Machine-learning estimates for possibly hypothetical materials (not simulated directly)

According to ML-B3LYP, Ba6TlSbP4 (Pm) (remark: without LO-TO splitting) has an ω_max(Γ) of 269 cm^-1.
According to ML-r2SCAN meta-GGA, Li2UTe2O10 (C2/m) (remark: without LO-TO splitting) has an ω_max(Γ) of 833 cm^-1.